Formula; Symmetry; System; Method; Result
Ca2AlCeSi2O9F; P1, triclinic; 300 K; ML-r²SCAN; lattice contribution to thermal conductivity in the isotopically pure limit 2.4 W/m-K
VO(PO4); P4/n; -; ML-r²SCAN; average lattice thermal conductivity κ_L at 300 K without isotope scattering (Boltzmann transport equation, r2SCAN) 9 W/m-K
NaAu2PSe4; I222, orthorhombic; temperature: 300; ML-r²SCAN+rVV10; average lattice thermal conductivity κ_L at 300 K without isotope scattering (Boltzmann transport equation, r2SCAN) 0.7 W/m-K
Mg6ScNb3Rh2O18; R32, rhombohedral; 300 K; ML-r²SCAN; lattice contribution to thermal conductivity in the isotopically pure limit 7 W/m-K
Mn2Cu2C3NO12; C2/m, monoclinic; 300 K; ML-r²SCAN; lattice contribution to thermal conductivity in the isotopically pure limit 3 W/m-K
SrMnS2; Pmna, orthorhombic; 300 K; ML-r²SCAN+rVV10; lattice contribution to thermal conductivity in the isotopically pure limit 2.4 W/m-K
Ga2SiSe; I-42d, tetragonal; 300 K; ML-r²SCAN; lattice contribution to thermal conductivity in the isotopically pure limit 12 W/m-K
Mn2SnO4; Pnma; at 300 K; ML-r²SCAN+U; lattice contribution to thermal conductivity in the isotopically pure limit 2.9 W/m-K
CsK3Te2; Pmc21, orthorhombic; 300 K; ML-r²SCAN+rVV10; lattice contribution to thermal conductivity in the isotopically pure limit 0.5 W/m-K
Al2Ge2O7; C2/c; -; ML-r²SCAN+rVV10; average lattice thermal conductivity κ_L at 300 K without isotope scattering (Boltzmann transport equation, r2SCAN) 12 W/m-K
Rb2NaYH10PdRu; P-43m, cubic; 300 K; ML-r²SCAN; lattice contribution to thermal conductivity in the isotopically pure limit 2.7 W/m-K
Ge3WN6; P3m1, trigonal; -; ML-r²SCAN; average lattice thermal conductivity κ_L at 300 K without isotope scattering (Boltzmann transport equation, r2SCAN) 54 W/m-K
Si3GeTe10; P-1, triclinic; 300 K; ML-r²SCAN+rVV10; lattice contribution to thermal conductivity in the isotopically pure limit 0.6 W/m-K
TlVF4·2H2O; C2/c; at 300 K; ML-r²SCAN+U; lattice contribution to thermal conductivity in the isotopically pure limit 0.9 W/m-K
Te2SeO7; Pmn21, orthorhombic; -; ML-r²SCAN+rVV10; average lattice thermal conductivity κ_L at 300 K without isotope scattering (Boltzmann transport equation, r2SCAN) 1.7 W/m-K
ZnSn(CO3)2; R-3, rhombohedral; 300 K; ML-r²SCAN+U; lattice contribution to thermal conductivity in the isotopically pure limit 2.1 W/m-K
InP6N11; C2/m, monoclinic; temperature: 300; ML-r²SCAN; average lattice thermal conductivity κ_L at 300 K without isotope scattering (Boltzmann transport equation, r2SCAN) 10 W/m-K
Ge2TeS; P21, monoclinic; temperature: 300; ML-r²SCAN+rVV10; average lattice thermal conductivity κ_L at 300 K without isotope scattering (Boltzmann transport equation, r2SCAN) 2.1 W/m-K
CsGd(SO4)2; P-3, trigonal; 300 K; ML-r²SCAN; lattice contribution to thermal conductivity in the isotopically pure limit 0.9 W/m-K
AcRhPb2Br2F8; R3; at 300 K; ML-r²SCAN; lattice contribution to thermal conductivity in the isotopically pure limit 0.7 W/m-K
ThGeTe4; Cmc21, orthorhombic; 300 K; ML-r²SCAN; lattice contribution to thermal conductivity in the isotopically pure limit 1.7 W/m-K
Na10BSb7O17; C2/m, monoclinic; 300 K; ML-r²SCAN; lattice contribution to thermal conductivity in the isotopically pure limit 1.6 W/m-K
Ac3BiSe3; C2/m, monoclinic; 300 K; ML-r²SCAN; lattice contribution to thermal conductivity in the isotopically pure limit 1.6 W/m-K
Ba3Sr2Fe10O20; Imm2, orthorhombic; -; ML-r²SCAN; average lattice thermal conductivity κ_L at 300 K without isotope scattering (Boltzmann transport equation, r2SCAN) 1.7 W/m-K